Learned estimates of DFT results for known or invented materials (not calculations):

Formula & Functional & Remark & Change in threshold voltage [V] \\
\hline
amorphous SiO₂–HfO₂ dielectric stack incorporating a layer of Tb–Te–O with cation fractions of 75% Tb and 25% Te & ML-DFT (r2SCAN) & a learned potential made the glass; this method failed a lab check; the HfO2 is largely crystalline & -0.435 \\
amorphous SiO₂–HfO₂ dielectric stack incorporating a layer of Ac–Tb–O with cation fractions of 75% Ac and 25% Tb & ML-DFT (r2SCAN) & a learned potential made the glass; this method failed a lab check; the HfO2 is largely crystalline & -0.556 \\
amorphous SiO₂–HfO₂ dielectric stack incorporating a layer of Ga–Li–O with cation fractions of 75% Ga and 25% Li & ML-DFT (r2SCAN) & a learned potential made the glass; this method failed a lab check; the HfO2 is largely crystalline & -0.296 \\
amorphous SiO₂–HfO₂ dielectric stack incorporating a layer of Ba–Sr–O with cation fractions of 50% Ba and 50% Sr & ML-DFT (r2SCAN) & a learned potential made the glass; this method failed a lab check; the HfO2 is largely crystalline & -1.289 \\
amorphous SiO₂–HfO₂ dielectric stack incorporating a layer of Nb–V–O with cation fractions of 50% Nb and 50% V & ML-DFT (r2SCAN) & a learned potential made the glass; this method failed a lab check; the HfO2 is largely crystalline & -0.267 \\
amorphous SiO₂–HfO₂ dielectric stack incorporating a layer of B–Yb–O with cation fractions of 50% B and 50% Yb & ML-DFT (r2SCAN) & a learned potential made the glass; this method failed a lab check; the HfO2 is largely crystalline & -0.196 \\
amorphous SiO₂–HfO₂ dielectric stack incorporating a layer of Na–Al–O with cation fractions of 75% Na and 25% Al & ML-DFT (r2SCAN) & a learned potential made the glass; this method failed a lab check; the HfO2 is largely crystalline & -1.206 \\
amorphous SiO2/HfO2 with an oxide layer of 50% Po and 50% Ti & ML-DFT (r2SCAN) & a learned potential made the glass; this method failed a lab check; the HfO2 is largely crystalline & -0.741 \\
amorphous SiO2/HfO2 with an oxide layer of 50% C and 50% Tl & ML-DFT (r2SCAN) & a learned potential made the glass; this method failed a lab check; the HfO2 is largely crystalline & -1.046 \\
a-SiO₂/(Ac,Tl)Ox/a-HfO₂ (interlayer with Ac:Tl = 50:50 and 3.6×10¹⁴ cations cm⁻²) & ML-DFT (r2SCAN) & a learned potential made the glass; this method failed a lab check; the HfO2 is largely crystalline & -0.909 \\
amorphous SiO₂–HfO₂ dielectric stack incorporating a layer of Ga–Tc–O with cation fractions of 50% Ga and 50% Tc & ML-DFT (r2SCAN) & a learned potential made the glass; this method failed a lab check; the HfO2 is largely crystalline & -0.064 \\
amorphous SiO₂–HfO₂ dielectric stack incorporating a layer of Nb–Gd–O with cation fractions of 75% Nb and 25% Gd & ML-DFT (r2SCAN) & a learned potential made the glass; this method failed a lab check; the HfO2 is largely crystalline & -0.186 \\
stack with Cs oxide between amorphous SiO₂ and amorphous HfO₂ at a coverage of 3.6×10¹⁴ cations/cm² & ML-DFT (r2SCAN) & a learned potential made the glass; this method failed a lab check; the HfO2 is largely crystalline & -2.185 \\
stack with V oxide between amorphous SiO₂ and amorphous HfO₂ at a coverage of 10.9×10¹⁴ cations/cm² & ML-DFT (r2SCAN) & a learned potential made the glass; this method failed a lab check; the HfO2 is largely crystalline & -0.233 \\
a-SiO₂/(Be,Sm)Ox/a-HfO₂ (interlayer with Be:Sm = 50:50 and 10.9×10¹⁴ cations cm⁻²) & ML-DFT (r2SCAN) & a learned potential made the glass; this method failed a lab check; the HfO2 is largely crystalline & -0.268 \\
amorphous SiO₂–HfO₂ dielectric stack incorporating a layer of Lu–B–O with cation fractions of 75% Lu and 25% B & ML-DFT (r2SCAN) & a learned potential made the glass; this method failed a lab check; the HfO2 is largely crystalline & -0.204 \\